C2/c GdNbO4(110) on R-3c Al2O3(01-12); ML-r²SCAN+rVV10 (remark: this method failed a lab check); work of separation 1.62 J/m2